Rough figures, taken from calculations and perturbed at random

At the approximate HSE06 hybrid DFT level, a vacancy of Hf next to a vacancy of O in HfZrO4 (space group Pc) (an ordered alloy) shows a transition level ε(2−/3−) measured from the VBM of 4.9 eV.
At the approximate HSE06 hybrid DFT level, N(O) in tetragonal GeO2 (remark: the host may rearrange around N_O(+4)) shows a transition level ε(4+/0) measured from the VBM of 0.4 eV.